Predictions of a model fitted to DFT for known or invented materials (not calculations)

AgCd<sub>3</sub> (P6<sub>3</sub>/mmc)
functional: ML-r2SCAN
plasma frequency: 7.97 eV

MgAlAsO (P63mc), at 300 K
functional: ML-r2SCAN
isotopically pure lattice thermal conductivity: 15.5 W/(m K)